Machine-learning estimates, not calculations

Crystal; Theory; Ideal work of separation (W_sep) [J/m^2]
I4/mmm In(001) on I4/mcm Ta2Si(101); estimated r2SCAN+rVV10; 2.4
P6/mmm NbB2(10-11) on P63/mmc Ti2AlN(10-10); estimated r2SCAN+rVV10; 1.9
Pnma P2O5(100) on Fm-3m Rb2PtCl6(110); estimated r2SCAN+rVV10; 0.2
Cmcm Nb2B3(010) on Pm-3n Mo3Si(110); estimated r2SCAN+rVV10; 4.7